Values estimated by a neural network for possibly hypothetical materials (not calculations):

Compound	Space group	Case	Functional	Remark	Result
SiSe2	I-42d	Sb substitutional on Se	ML-r²SCAN+rVV10 with HSE06 band edges	further charges may be stable	transition level above valence band (0/-1) 1.85 eV
HfSn2O6	C2/c	-	ML-r2SCAN	-	static permittivity 12.4
Ti2Zn2C3	R-3m	-	ML-r2SCAN	-	resistivity at 300 K 25.9 μΩ cm
CaMnTeO6(0001) surface	P312	-	ML-r²SCAN+U	-	ionization potential 5.16 eV
Fe2TiSi(001) surface	P42/n	-	ML-r2SCAN	-	work function 4.15 eV
Bi	R-3m	dilute limit of Pd doping	ML-r²SCAN+rVV10	-	heat of solution from its element 0.66 eV
Al (111)–Ca-terminated CaSnO3 (010) (orthorhombic perovskite structure) interface	-	-	ML-r²SCAN+rVV10	this method failed a lab check	work of separation 1.10 J/m²
In0.625Ga0.375As0.5P0.5–GaPSb (Sb content 12.5%) heterointerface, strained to InP (001)	-	-	ML-HSE06+SOC	this method failed a lab check	hole barrier from the first layer into the second -0.30 eV